# Learned estimates of DFT results for possibly hypothetical materials

1. Ba₉Nb₂SeCN₁₀ (P-1): ML-r²SCAN elastic tensor component C12 34 GPa
2. Zn₃AlY₄ (Ibca): ML-r²SCAN elastic tensor component C12 42 GPa
3. CuLaYSi₃ (Fmmm): ML-r²SCAN elastic tensor component C12 47 GPa
4. MnNi2Sn2 (Pmmn): ML-r²SCAN elastic tensor component C12 74 GPa
5. FeNiAg₂F₇ (P1): ML-r2SCAN+U elastic tensor component C12 66 GPa
6. Mg₁₇Al₁₄Re₂SiIr (Cm): ML-r²SCAN elastic tensor component C12 43 GPa
7. In₃Sn₂Mg₂ (P4/mmm): ML-r²SCAN elastic tensor component C12 39 GPa
8. Ga₄PtNi₃ (R3): ML-r²SCAN elastic tensor component C12 127 GPa
9. Al₃Ir₂NiTi₂Sc (Amm2): ML-r²SCAN elastic tensor component C12 135 GPa
10. CuNTe₂ (Cmmm): ML-r2SCAN+rVV10 elastic tensor component C12 15 GPa
11. Au₂Ge (P-62m): ML-r²SCAN elastic tensor component C12 117 GPa
12. RhCo₃Se₈ (C2/m): ML-r2SCAN+rVV10 elastic tensor component C12 49 GPa
13. Sc₂Tl₃Co₇Si₃Ir₆ (I4₁/amd): ML-r²SCAN elastic tensor component C12 115 GPa
14. IrCoFe₂ (P4/mmm): ML-r²SCAN elastic tensor component C12 164 GPa
15. Al₇CuLa₂ (P4mm): ML-r²SCAN elastic tensor component C12 47 GPa
16. Ca4La2Y10Bi3Te17 (I4/mmm): ML-r2SCAN+rVV10 elastic tensor component C12 32 GPa